Surrogate-model predictions

Substitutional C on the Sb site next to the Zr_Ga substitutional defect in cubic GaSb was studied in ML-estimated HSE06, where its defect-pair binding energy for C_Sb(-1) + Zr_Ga(+1) → C_Sb–Zr_Ga(0) equals 0.48 eV.
The nearest-neighbour pair of the Al-on-Hf substitution and Sr on the Hf sublattice in HfZrO4 (space group Pc) (an ordered alloy) was studied in estimated HSE06, where its binding energy (attraction positive) for Al_Hf(-1) + Sr_Hf(-2) → Al_Hf–Sr_Hf(-3) equals 0.09 eV.